# Estimates from a network trained on simulations for known or invented materials

formula; symmetry; theory; remark; result
interface between Ag(001) and YSi(010) (CrB structure); -; ML-r2SCAN+rVV10; this method failed a lab check; work of separation 1.8 J/m²
Dy8Se9S3; Cc; ML-r2SCAN; -; mean linear thermal expansion at 300 K 12 ppm/K